According to ML-r²SCAN, hexagonal Y3Hf4 (#176) has an Im ε_inter at ħω = 1.25 eV of 28.4.
At the ML-r²SCAN level, SrTb4 (P4/mbm) shows an Im ε_inter at ħω = 1.25 eV of 26.8.
According to ML-r²SCAN, Au3Sn (Fm-3m) has an Im ε_inter at ħω = 1.25 eV of 32.9.
According to ML-r²SCAN, hexagonal Ca2Al3In2 (#194) has an Im ε_inter at ħω = 1.25 eV of 38.2.
According to ML-r²SCAN, Pd8OsAu2 (C2/m) has an Im ε_inter at ħω = 1.25 eV of 49.7.
At the ML-r²SCAN level, orthorhombic CaAg6Au6 (#71) shows an Im ε_inter at ħω = 1.25 eV of 20.4.
According to ML-r²SCAN, tetragonal Y2CuAgC (#123) has an Im ε_inter at ħω = 1.25 eV of 11.7.
According to ML-r2SCAN+rVV10, tetragonal SnBiSe (#129) has an Im ε_inter at ħω = 1.25 eV of 28.6.
According to ML-r²SCAN, Cr6PtZn (Pm-3) has an Im ε_inter at ħω = 1.25 eV of 33.0.
According to ML-r²SCAN, InRh3 (Amm2) has an Im ε_inter at ħω = 1.25 eV of 48.0.
At the ML-r²SCAN level, TaSiRhZn (I-4m2) shows an Im ε_inter at ħω = 1.25 eV of 29.6.
At the ML-r²SCAN level, tetragonal YSc3Pt2 (#123) shows an Im ε_inter at ħω = 1.25 eV of 23.8.
At the ML-r²SCAN level, hexagonal Sc2ZrN6 (#191) shows an Im ε_inter at ħω = 1.25 eV of 7.4.
According to ML-r²SCAN, tetragonal Sr5Ca6Zn7In20 (#123) has an Im ε_inter at ħω = 1.25 eV of 40.3.
According to ML-r²SCAN, orthorhombic LaSc8Ir3 (#74) has an Im ε_inter at ħω = 1.25 eV of 26.6.
At the ML-r²SCAN level, monoclinic Ag7GaSn4 (#12) shows an Im ε_inter at ħω = 1.25 eV of 37.8.
At the ML-r²SCAN level, Ti4AuB2P (P-6m2) shows an Im ε_inter at ħω = 1.25 eV of 24.1.
According to ML-r²SCAN, NaMn4N4 (I4/m) has an Im ε_inter at ħω = 1.25 eV of 15.3.
At the ML-r²SCAN level, trigonal Mg4Ti5Zn4Ni3Pd3 (#147) shows an Im ε_inter at ħω = 1.25 eV of 33.4.
According to ML-r²SCAN, tetragonal SrCu2P2 (#129) has an Im ε_inter at ħω = 1.25 eV of 7.1.
At the ML-r²SCAN level, tetragonal YZn2Ge2 (#129) shows an Im ε_inter at ħω = 1.25 eV of 27.7.
According to ML-r²SCAN, tetragonal SmMgGePPt6 (#87) has an Im ε_inter at ħω = 1.25 eV of 30.9.
At the ML-r²SCAN level, YIn3Nb2 (P6/mmm) shows an Im ε_inter at ħω = 1.25 eV of 26.6.
According to ML-r²SCAN, InYSn (P-62m) has an Im ε_inter at ħω = 1.25 eV of 35.2.